ML-r2SCAN gives Ca4Pd2PtO10 [P21/c] a hole effective mass m_h* of 3.2 m_e.

ML-r2SCAN predicts that BaSrCu₂S₃ [P1, No. 1] has a hole effective mass m_h* of 1.4 m_e.

ML-r2SCAN predicts that Cs₃Sn₂PdF₉ [P3̄m1, No. 164] has a hole effective mass m_h* of 0.7 m_e.

ML-r2SCAN+rVV10 gives Sn₁₂Ge₄Te₉Se₃O₄ [Pmn2₁, No. 31] a hole effective mass m_h* of 0.27 m_e.

ML-r2SCAN+rVV10 predicts that Fr₂NaLaCl₆ [Fm3̄m, No. 225] has a hole effective mass m_h* of 2.8 m_e.

ML-r2SCAN gives SrTi2ZnGaN5 [P-1] a hole effective mass m_h* of 1.8 m_e.

ML-r2SCAN+U gives CaZnCoF6 [P-31c] a hole effective mass m_h* of 36 m_e.

ML-r2SCAN+rVV10 predicts that RbNaThTe₃ [Cmcm, No. 63] has a hole effective mass m_h* of 1.3 m_e.

ML-r2SCAN predicts that SrMg₂Hf₂O₇ [I4/mmm, No. 139] has a hole effective mass m_h* of 1.7 m_e.

ML-r2SCAN predicts that Ga6(LaO3)5Cl3 [P63/m] has a hole effective mass m_h* of 4 m_e.

ML-r2SCAN predicts that Mg₆Zn₄Sn₅Te₅As₈P₁₂ [I4̄, No. 82] has a hole effective mass m_h* of 0.6 m_e.

ML-r2SCAN+rVV10 gives Ba₃SbAs [Pmmn, No. 59] a hole effective mass m_h* of 0.8 m_e.

ML-r2SCAN predicts that Bi4Ru2Se11 [P-1] has a hole effective mass m_h* of 1.4 m_e.

ML-r2SCAN+U gives Ni₂FeNpO₆ [C2/m, No. 12] a hole effective mass m_h* of 4 m_e.

ML-r2SCAN gives AgMgCsF₆ [C2/c, No. 15] a hole effective mass m_h* of 15 m_e.

ML-r2SCAN gives Al₅Ga₅Cu₆Sn₄S₂₀ [I4̄2m, No. 121] a hole effective mass m_h* of 1.9 m_e.

ML-r2SCAN predicts that Cu₂AsO₃(PO₄) [P2₁/m, No. 11] has a hole effective mass m_h* of 10 m_e.

ML-r2SCAN+rVV10 gives Cd3Zn7Cl16 [P21/m] a hole effective mass m_h* of 3.2 m_e.

ML-r2SCAN predicts that AuNNb2O8 [P213] has a hole effective mass m_h* of 16 m_e.

ML-r2SCAN+U gives MnWO₃ [R3̄, No. 148] a hole effective mass m_h* of 2.8 m_e.

ML-HSE06 with spin-orbit coupling where it matters, averaged at 300 K, over all directions predicts that KZnGa₃P₄ [R3m, No. 160] (carriers: holes) has a HSE06 mean hole effective mass m_h* of 0.5 m_e.

ML-r2SCAN predicts that Co₂NaPdF₆ [I4/mmm, No. 139] has a hole effective mass m_h* of 5 m_e.

ML-r2SCAN, averaged at 300 K, over all directions gives Na₃TaO₄ [Pnma, No. 62] a ⟨m_h*⟩ of 10 m_e.

ML-r2SCAN+rVV10 predicts that Fr2BiBr5 [Pnma] has a hole effective mass m_h* of 3 m_e.

ML-r2SCAN+rVV10 predicts that TlBiGe2Te6 [R3] has a hole effective mass m_h* of 0.6 m_e.

ML-r2SCAN gives LaZrNbO6 [C2] a hole effective mass m_h* of 4 m_e.

ML-r2SCAN+rVV10 predicts that Ca6TeSe5 [C2/m] has a hole effective mass m_h* of 0.7 m_e.

ML-r2SCAN gives Y₂GeO₄(CO₃) [P1̄, No. 2] a hole effective mass m_h* of 7 m_e.

ML-r2SCAN gives K₅In₃F₁₄ [P4/mnc, No. 128] a hole effective mass m_h* of 12 m_e.

ML-r2SCAN+rVV10 predicts that FH₄HP₂O₇ [P3̄m1, No. 164] has a hole effective mass m_h* of 6 m_e.

ML-r2SCAN+U gives MnPb₂O₅ [C2/c, No. 15] a hole effective mass m_h* of 2.4 m_e.

ML-r2SCAN+rVV10 predicts that RaSr₂Cl₆ [C2/m, No. 12] has a hole effective mass m_h* of 3.2 m_e.